Surrogate-model predictions

Task: estimate the ML-r2SCAN+rVV10 result for P-6m2 MoC(11-20) on P-3m1 Ag2BaS2(0001) (remark: this method failed a lab check: work of separation).
Answer: ideal work of separation 1.63 J/m^2

Q: What does ML-r2SCAN+rVV10 give for V(110) on a Hf-terminated SrHfO3(010) substrate (remark: this method failed a lab check: a work of adhesion's change between two substrates)?
A: The ideal work of separation is 2.02 J/m^2.

Task: estimate the ML-r2SCAN+rVV10 result for C2/m Nb2Se(100) on P-4m2 AlGaAs2(112) [zincblende (110)] (remark: this method failed a lab check: work of separation).
Answer: ideal work of separation 1.08 J/m^2

Q: What does ML-r2SCAN+rVV10 give for Ce(001) on a Zr-terminated SrZrO3(010) substrate (remark: this method failed a lab check: a work of adhesion's change between two substrates)?
A: The ideal work of separation is 1.76 J/m^2.

Task: estimate the ML-r2SCAN+rVV10 result for InBr(110) [Cmcm] grown on CaCN2(01-12) [R-3m].
Answer: ideal work of separation 0.37 J/m^2

Task: estimate the ML-r2SCAN+rVV10 result for ThGe(100) [Fm-3m] grown on Mo3Ga(100) [Pm-3n].
Answer: ideal work of separation 2.92 J/m^2

Q: What does ML-r2SCAN+rVV10 give for Pt(111) [Fm-3m] grown on Ir2P(110) [Fm-3m]?
A: The ideal work of separation is 3.76 J/m^2.

Task: estimate the ML-r2SCAN+rVV10 result for PtTe(0001) [R-3m] grown on NdMg2(111) [Fd-3m].
Answer: ideal work of separation 1.94 J/m^2

Q: What does ML-r2SCAN+rVV10 give for W(110) [Pm-3n] grown on LuMg(110) [Pm-3m]?
A: The ideal work of separation is 3.73 J/m^2.

Task: estimate the ML-r2SCAN+rVV10 result for Hf(0001) on LiAlO2(100) (γ-LiAlO2 structure) (remark: this method failed a lab check: a work of adhesion's change between two substrates).
Answer: ideal work of separation 0.89 J/m^2

Task: estimate the ML-r2SCAN+rVV10 result for Pm-3n Cr3Si(111) on Pm-3m TbHg(111).
Answer: ideal work of separation 3.43 J/m^2

Q: What does ML-r2SCAN+rVV10 give for TaB(001) [Cmcm] grown on CaSe(100) [Fm-3m] (remark: this method failed a lab check: work of separation)?
A: The ideal work of separation is 1.63 J/m^2.

Q: What does ML-r2SCAN+rVV10 give for Pt2B(0001) [P63/mmc] grown on NdPt2(110) [Fd-3m]?
A: The ideal work of separation is 3.27 J/m^2.

Task: estimate the ML-r2SCAN+rVV10 result for InSe(0001) [P-6m2] grown on SrHCl(001) [P4/nmm].
Answer: ideal work of separation 0.18 J/m^2

Q: What does ML-r2SCAN+rVV10 give for Ni(111) [Fm-3m] grown on Ta2O5(100) [C2/c] (remark: this method failed a lab check: work of separation)?
A: The ideal work of separation is 1.18 J/m^2.

Task: estimate the ML-r2SCAN+rVV10 result for NiSi(111) [Pnma] grown on SrZnO2(001) [Pnma] (remark: this method failed a lab check: work of separation).
Answer: ideal work of separation 2.17 J/m^2